In<sub>3</sub>Ti/amorphous ZrO<sub>2</sub> interface, with 2 interfacial O atoms per nm² by ML-r²SCAN (remark: a learned potential made the glass; this method failed a lab check) => eWF 4.0 eV
Ni<sub>3</sub>Ta/amorphous HfSiO<sub>4</sub> interface by ML-r²SCAN (remark: a learned potential made the glass; this method failed a lab check) => eWF 4.4 eV
largely disordered LaW/amorphous ZrO<sub>2</sub> interface by ML-r²SCAN (remark: a learned potential made the glass; this method failed a lab check) => eWF 3.5 eV
crystalline Al<sub>3</sub>NbN<sub>4</sub>/amorphous HfO<sub>2</sub> interface, with 7 interfacial O atoms per nm² by ML-r²SCAN (remark: a learned potential made the glass; this method failed a lab check) => eWF 4.6 eV